## TlCoMnSe3 (P21/m)
ML-HSE06 results
estimated bandgap energy: 0.8 eV

## Mg2Ga8At10Os3 (P1, No. 1)
an ML model of an optimally tuned hybrid with spin-orbit coupling results
estimated bandgap energy: 1.3 eV

## Hf2La2O5S2 (I4/mmm, No. 139)
ML-HSE06 results
estimated bandgap energy: 3.5 eV

## MgCaO3 (R-3, No. 148)
ML-HSE06 results
estimated bandgap energy: 5.6 eV